compound & functional & remark & DC dielectric constant \\
\hline
amorphous Zr$_{0.93}$Y$_{0.07}$O$_{1.066}$N$_{0.599}$ & ML-r2SCAN & a learned potential made the glass & 27.8 \\
amorphous (Ta$_{2}$O$_{5}$)$_{0.445}$(ZrO$_{2}$)$_{0.438}$(Al$_{2}$O$_{3}$)$_{0.117}$ & ML-r2SCAN & a learned potential made the glass & 17.9 \\
amorphous Ni57Mg24N19 oxide & ML-r2SCAN & a learned potential made the glass & 11.3 \\
amorphous Si$_{0.72}$Mg$_{0.28}$O$_{1.028}$N$_{0.462}$ & ML-r2SCAN & a learned potential made the glass & 7.20 \\
amorphous Bi56S28Sb16 & ML-r2SCAN & a learned potential made the glass & 36.9 \\
amorphous Ag57Ga19W14Sb10 oxide & ML-r2SCAN & a learned potential made the glass & 15.8 \\
amorphous (SnO$_{2}$)$_{0.433}$(HfO$_{2}$)$_{0.398}$(In$_{2}$O$_{3}$)$_{0.17}$ & ML-r2SCAN & a learned potential made the glass & 16.4 \\
amorphous Si83Zr17 oxynitride with 71% N & ML-r2SCAN & a learned potential made the glass & 10.0 \\
amorphous In59Ge41 oxide & ML-r2SCAN & a learned potential made the glass & 12.9 \\
amorphous Hf69La22Si9 oxide & ML-r2SCAN & a learned potential made the glass & 18.9 \\
amorphous Sb$_{66}$N$_{24}$H$_{10}$ (at.%, 2.310 g/cc) & ML-r2SCAN & a learned potential made the glass & 26.5 \\
amorphous (GeO$_{2}$)$_{0.616}$(SnO$_{2}$)$_{0.205}$(Y$_{2}$O$_{3}$)$_{0.081}$(SiO$_{2}$)$_{0.097}$ & ML-r2SCAN & a learned potential made the glass & 9.7 \\